Machine-learning estimates, not calculations

Q: What does estimated HSE06 give for C on O's site next to La on Sn's site in alpha-SnO (remark: shallow levels aren't counted)?
A: The transition level below conduction band (+3/-1) is 0.14 eV.

Task: estimate the ML-HSE06 result for the V_N-O_i pair in β-Si3N4 (space group P63/m).
Answer: fixed-charge binding energy (q = +1) 2.93 eV